# Machine-learning estimates for real and hypothetical materials (not simulated directly)

With ML-r2SCAN meta-GGA, we obtain for the (110) cubic GaAg₂Ca surface in Fm3̄m a tensile surface stress averaged over directions of 1.4 N/m.